Estimates, from a fitted model

# ML-estimated a-axis lattice constant [Å]; ML-estimated fusion temperature [K]; ML-estimated formation energy [eV/atom]
V0.3Nb0.7Si2 (P6222): 4.88, 2100, -0.50
GdSi$_2$Br$_2$ (I4/mmm, No. 139): 4.57, 1100, -1.2
Cs$_3$Mo$_2$ClO$_7$ (P6$_3$/mmc, No. 194): 7.1, 1100, -2.2
PdRh$_{0.7}$Mn$_{0.3}$O$_2$ (R$\bar{3}$m, No. 166): 4.02, 1500, -1.0
Ca0.9955Pr0.003Ti0.32Zr0.68O3 (I4/mcm): 6.3, 2400, -3.6
Ca5FeSn3 (P63/mcm): 9.2, 1400, -0.59
RbSbWO$_6$ (Fd$\bar{3}$m, No. 227): 11.3, 1500, -2.1
K$_4$P$_2$H$_4$SeS$_9$ (P$\bar{4}$, No. 81): 10.2, 620, -0.75